Machine-learning estimates, not calculations

Mo on Hf's site next to interstitial H in polar orthorhombic HfO2 was studied in ML-estimated HSE06, where its binding energy (positive if they attract) (Fermi level at the conduction band's bottom) equals -0.21 eV.